Learned estimates of DFT results:

Ga3UCl7 (P1); ML-HSE06; predicted direct band gap: 2.41 eV